README: all listed values are machine-learned estimates of what the stated method would give and should not be cited as calculations or measurements. Some random noise has been added.

Estimated complex binding energy (positive means attraction) for neutral defects for the V_{W}–Ba_{W} complex in 2H-WS2 (ML-predicted HSE06): about 1.8 eV.
Turning to the Na_i–C_Ga pair in CuAu-I ordered In0.5Ga0.5As (P-4m2, No. 115, ordered alloy phase), the ML-predicted HSE06 complex binding energy (positive if bound) for neutral defects amounts to 0.1 eV.
The table lists the ML-predicted HSE06 E_bind (neutral pair from neutral constituents, positive if bound) for interstitial W next to interstitial W in 2H-WSe2 (P63/mmc) as about 1.3 eV.
For the complex formed by a S-for-O substitution and interstitial Ti in α-tin monoxide (No. 129), the binding energy (positive if they attract) (between neutral defects) at the ML-predicted HSE06 level of theory is 0.2 eV.
For the binding energy (drop in energy from two distant neutral defects to one neutral pair) of the tungsten adatom directly beside substitutional boron on the W site in single-layer WS2, ML-predicted HSE06 yields 4.9 eV.
As for a vacant tellurium site adjacent to a substitutional fluorine impurity at the tellurium site in zincblende TeZn, the complex binding energy (positive = bound) for neutral pair from neutral constituents with ML-predicted HSE06 comes out at 0.75 eV.
The ML-predicted HSE06 prediction for the binding energy (positive if they attract) (between neutral defects) of Ag on W's site next to F on S's site in 2H-WS2 (P63/mmc) is about 2.0 eV.
The ML-predicted HSE06 result for the binding energy (positive if they attract) (between neutral defects) of the complex formed by a lithium substitutional on zinc and nickel at an interstitial site in wurtzite ZnO is 3.0 eV.
